README: all listed values are machine-learned estimates of what the stated method would give and should not be cited as calculations or measurements. Some random noise has been added.

For the Fe(Ge)-Cl(i) associate in diamond-cubic germanium (Fd-3m), surrogate HSE06 hybrid DFT gives the E_b for neutral defects (positive if bound) as 0.8 eV.
The short answer is that the surrogate HSE06 hybrid DFT E_bind (neutral pair from neutral constituents, energy cost of separating the pair) for a Cr–Pt defect pair (Crᵢ–Ptᵢ) in 2H-WSe₂ is about 0.9 eV.
Next is interstitial N at an interface site in the EuSi2/SiGe(001) stack (remark: an idealized interface), where surrogate r2SCAN meta-GGA puts the bulk-to-interface segregation energy at -2.97 eV.
Question: For Y_Si–W_Si in zinc-blende Si0.5Ge0.5 (F-43m, alloy in an ordered configuration), what is the binding energy of the complex (neutral pair from neutral constituents, energy cost of separating the pair) in surrogate HSE06 hybrid DFT? Answer: 1.4 eV.
In the surrogate r2SCAN meta-GGA description of Ir(111) on B-terminated VB2(0001) with O impurities at 3.7e14 cm⁻² where the two meet (remark: not checked against measurements), the work of separation (relaxed, with the impurity staying on whichever surface gives the lower energy) is 1.8 J/m².
We consider an interstitial O atom at the boundary between Si(110) and a film of TiAl2 (relaxed from COD 1528043) (remark: an idealized interface), for which the surrogate r2SCAN meta-GGA segregation energy (final minus initial energy as the dopant leaves the semiconductor interior for the best interface site) is -1.54 eV.
System: the IrSn2/SiGe(001) interface with Sb occupying one Si site (remark: an idealized interface); functional: surrogate r2SCAN meta-GGA; segregation energy (dopant energy at the best interface site minus that inside the semiconductor): about -0.7 eV.
Modelling an extra S atom between lattice sites at the interface of Cr3Si on SiGe(110) (remark: an idealized interface) with surrogate r2SCAN meta-GGA, one finds that the segregation energy (best interface site versus semiconductor bulk, negative values favour pile-up) is -2.0 eV.
The short answer is that the surrogate r2SCAN meta-GGA interfacial work of separation (both surfaces relaxed, impurity retained by the one that binds it more strongly) for Cu(111) on N-terminated tungsten carbide-type TaN(10-12) with a sheet density of 9.7e14 H atoms per cm² where the two meet (remark: not checked against measurements) is 1.1 J/m².
Going by surrogate HSE06 hybrid DFT, the binding energy (positive if they attract) (between neutral defects) for Hf on Ge's site next to interstitial Li in diamond-cubic Ge (Fd-3m) should be about 0.93 eV.
Question: For a Nb–C defect pair (Nb$_\text{Mg}$–C$_\text{i}$) in rock-salt magnesium oxide, what is the binding energy for neutral pair from neutral constituents (> 0 is attractive) in surrogate HSE06 hybrid DFT? Answer: about 5.6 eV.
Our surrogate r2SCAN meta-GGA estimate of the minimum segregation energy (interface minus semiconductor interior, at the most favourable site) for a single Au interstitial at the interface between NiGe and SiGe(001) (remark: an idealized interface) is -2.19 eV.
